Estimated by a model fitted to DFT

Ba(110) on LaOCl(001) (matlockite structure) by ML-predicted r2SCAN+rVV10 (remark: this method failed a lab check: a work of adhesion's change between two substrates) -> interface separation energy 0.5 J/m^2
orthorhombic AuSn<sub>4</sub>(010)/orthorhombic FeP<sub>2</sub>(101) by ML-predicted r2SCAN+rVV10 (remark: this method failed a lab check: work of separation) -> work of separation per unit area 1.6 J/m^2